The numbers that follow are not calculations or measurements: all are machine-learned estimates of what the specified method would give. Some random noise has been added.

Entry for Zn substituting for Si sitting between the ErAu film and the SiGe(110) surface (remark: an idealized interface): estimated r2SCAN interface segregation energy (referenced to the dopant inside the semiconductor, negative if the best interface site attracts it) = -1.0 eV.
The estimated r2SCAN functional places the segregation energy (negative when the best interface site is more stable than a site inside the semiconductor) for one Mo atom in an interstitial position placed at the FeCo2Si (Heusler type)-on-Si(110) interface (remark: an idealized interface) at about -2.2 eV.
Checked the estimated r2SCAN energy of segregation (dopant at the optimal interface site minus dopant in the semiconductor) for the B_Ge substitutional defect at the boundary between Ge(110) and a film of Zr5Si3 (remark: an idealized interface) and got -0.12 eV.
We consider the Bi_Si substitutional defect at the buried interface of Ni5Ga3 (relaxed from COD 1523251)-covered Si(111) (remark: an idealized interface), for which the estimated r2SCAN segregation energy (energy change on moving the dopant from inside the semiconductor to its most stable interface site) is -0.59 eV.
For the segregation energy for substitutional As sitting between the Sc3Si5 film and the Si(001) surface (remark: an idealized interface), the estimated r2SCAN value is -1.2 eV.
Note that the estimated r2SCAN segregation energy (negative when the best interface site is more stable than a site inside the semiconductor) for N substituting for Si in the interfacial region of TiRu/Si(001) (remark: an idealized interface) is about -2.34 eV.
The estimated r2SCAN data give the bulk-to-interface transfer energy (dopant energy at the best interface site minus that in the semiconductor) for P on the Si sublattice located at the Si(001)/amorphous Al2Hf2O7 boundary (remark: an idealized interface; a learned potential made the glass) as -0.72 eV.
Estimated r2SCAN dopant segregation energy (best interface site relative to the semiconductor interior, negative if the interface is preferred) for the Zr_i defect placed at the amorphous Zr0.9Al0.1O1.95-on-Si(001) interface (remark: an idealized interface; a learned potential made the glass): -0.6 eV.
For an interface between Ti3Cu4 (relaxed from COD 1525233) and Si(110) containing a single C interstitial (remark: an idealized interface), the interfacial segregation energy (energy at the preferred interface site, taking the semiconductor interior as zero) at the estimated r2SCAN level of theory is about -2.8 eV.
The estimated r2SCAN value of the bulk-to-interface transfer energy (dopant energy at the best interface site minus that in the semiconductor) for a single Ru interstitial at the interface of Si(001) with an overlayer of NiSb (remark: an idealized interface) is about -2.5 eV.
In estimated r2SCAN, the segregation energy (negative when the best interface site is more stable than a site inside the semiconductor) associated with a single Ni interstitial placed at the HfW2 (relaxed from COD 1538989)-on-Ge(001) interface (remark: an idealized interface) is -1.31 eV.
The entry for substitutional Se on the Si site sitting between the Ta3Au (relaxed from COD 1510309) film and the Si(110) surface (remark: an idealized interface) records the estimated r2SCAN interfacial dopant segregation energy as about -3.0 eV.
Next is interstitial Co sitting between the Ta3Sn film and the Si(111) surface (remark: an idealized interface), where estimated r2SCAN puts the segregation energy (minimum dopant energy over interface sites minus its energy within the semiconductor) at -2.93 eV.
Q: What is the estimated r2SCAN segregation energy (dopant energy at the best interface site minus that inside the semiconductor) for one Bi atom in place of a host Si atom at the junction of amorphous Tb2O3 and Si(001) (remark: an idealized interface; a learned potential made the glass)? A: -0.88 eV.
In the case of interstitial W at the plane of contact between CuTe and Si(001) (remark: an idealized interface), the segregation energy (final minus initial energy as the dopant leaves the semiconductor interior for the best interface site) from estimated r2SCAN is 0.0 eV.
The dopant segregation energy (positive if the dopant prefers the semiconductor interior to every interface site) that estimated r2SCAN assigns to one Li atom in an interstitial position at the interface between CaGe and Si(110) (remark: an idealized interface) is -0.2 eV.
